Estimates for ideal, clean interfaces

Calculations on the MoSi2-type TaNi2(112)/orthorhombic GeS(100) interface with estimated r2SCAN+rVV10 (remark: this method failed a lab check: work of separation) yield a work of separation of 2.16 J/m².

Calculations on the cuprite Cu2O(110)/cubic ScNiBi(110) interface with estimated r2SCAN+rVV10 yield a work of separation of 2.23 J/m².

With estimated r2SCAN+rVV10, we obtain for the cubic GaP(110)/rhombohedral SrCN2(01-12) interface a work of separation of 1.05 J/m².

With estimated r2SCAN+rVV10, we obtain for the CrB-type TaB(001)/cubic LaS(100) interface a work of separation of 2.54 J/m².